# Estimates from a network trained on simulations for known or invented materials

When YZrTaO6 (P-31c) is calculated with ML-r2SCAN meta-GGA, the elastic constant (C13) is 104 GPa.